Estimates from a network trained on simulations for real and hypothetical materials (not calculations).

[ML-r2SCAN] tetragonal Rh7RuTi8La8 (P4/mmm): elastic constant (C11) = 136 GPa
[ML-r2SCAN+rVV10] cubic LuLiRb2Br6 (Fm-3m): predicted band gap with spin-orbit coupling = 4.62 eV
[ML-r2SCAN] ZrV4W (F-43m): mean sound speed = 1.95 km/s
[ML-r2SCAN] monoclinic SnMgAsP (Cc): isochoric specific heat at 298 K = 0.365 J/(g K)